Approximate values: calculated results with some random noise added.

Estimated reversible work of separation per unit interface area for NbMoS₄ (2L) (remark: this method failed a lab check: work of separation) (approximate r2SCAN+rVV10): 0.55 J m⁻².
The short answer is that the approximate r²SCAN average segregation energy per defect for a Σ3 (110) twist boundary in copper with sulfur replacing the host atom at the large-volume site is about -0.6 eV.
If you need the interfacial cleavage energy for the N-terminated Ta₂N(1̄21̄1)–Sr(111) interface, approximate r2SCAN+rVV10 gives 1.59 J m⁻².
As for Ge on Zr's site next to Mg on Zr's site in monoclinic ZrO2 (P21/c) (remark: the host may rearrange around Ge_Zr–Mg_Zr(0)), the Eb (positive = bound) for neutral defects with approximate HSE comes out at 1.1 eV.
Estimated ΔE_seg (bulk reference) for B_Ge at the a-Ti₀.₅₀(Si,Ge)0.50/Si₀.₅Ge₀.₅ interface (layer 1, site 2, neighbors: 3 Ti + 2 Ge + 1 Si, sample 2) (approximate HSE06+SOC): -0.49 eV.
